# ML estimates for known or invented materials

crystal; symmetry; system; functional; remark; result
Ge/a-Al₀.₈Er₀.₂O₁.₅ interface; -; -; ML-r2SCAN with hybrid band edges; "a learned potential made the glass; this method failed a lab check; 4f levels left out"; electron barrier 2.84 eV
Li₄CrOsO₆; C2; -; ML-r2SCAN+U and HSE06; -; electronic permittivity 4.48
Na(110) on CaTiO3(001) (orthorhombic perovskite structure); -; -; ML-r2SCAN+rVV10 with HSE06 band edges; -; electron barrier -0.09 eV
Nd₂CdCrO₆; R3̄; -; ML-DFT-HSE06; -; electronic permittivity 5.01
NaEu₂(CN₂)Cl₃; Fd3̄m; (111) surface, from the bulk band edges; ML-DFT-r2SCAN; -; ionization energy 3.03 eV
BeGeAsP; Cc; (010) surface, from the bulk band edges; ML-DFT-r2SCAN; -; ionization energy 5.30 eV
ZnTiO₃; R3c; zinc-on-titanium antisite, at the allowed chemical potentials that minimize its formation energy; ML-r2SCAN with HSE06 band edges; further charges may be stable; formation energy with Fermi level in mid gap 0.68 eV
amorphous La64Hf29Ti7 oxide; -; -; ML-r2SCAN+rVV10; a learned potential made the glass; formation energy -3.73 eV/atom